These calculated values have been blurred a little, so none is exact

compound  space group  system  functional  binding energy for B_N⁰ + Mg_B⁻ → (B_N-Mg_B)⁻ (isolated defects minus complex) [eV]
h-BN  P63/mmc  Mg_B-B_N associate  approximate hybrid DFT (HSE06)  2.25